Compound & Space group & Method & Result \\
\hline
ClMgNaS & Pnma, #62 & ML-r²SCAN & net moment 0.000 μB per atom \\
orthorhombic Ba$_{3}$P$_{4}$(010) covered by cubic BaO(100) & - & ML-r²SCAN+rVV10 with HSE06 band edges & conduction offset (film less substrate) 0.59 eV \\
BaSc4As6 & C2/c & ML-r²SCAN & highest phonon frequency 289 cm-1 \\
KF & Fm-3m & ML-r²SCAN & minimum lattice thermal conductivity 0.796 W/(m K) \\
Cu$_{2}$O$_{7}$PV & Cm, #8 & ML-r²SCAN and HSE06 & reflectance below the gap 0.099 \\
Ge3As12RuO28 & P-1 & ML-r²SCAN & widest phonon gap 55 cm-1 \\
AgLuOS & Pcca, #54 & ML-r²SCAN & Poisson ratio 0.335 \\
Ga$_{2}$Zn & Amm2, #38 & ML-r²SCAN & resistivity times mean free path along worst axis 9.6 ×10⁻¹⁶ Ω m² \\
Ga$_{4}$Rh$_{3}$Ru & P4/mmm, #123 & ML-r²SCAN & reflectance (550 nm) 46.4 % \\
As$_{6}$Mg$_{4}$N$_{12}$Se & I-43m, #217 & ML-r²SCAN shifted to the HSE06 gap & refractive index at 589 nm 2.07 \\
La2Sn2O7 & Fd-3m & ML-r²SCAN + spin-orbit coupling & r2SCAN gap with the coupling 3.50 eV \\
Ir$_{3}$Si & Cmcm, #63 & ML-r²SCAN & reflectance (450 nm) 56.1 % \\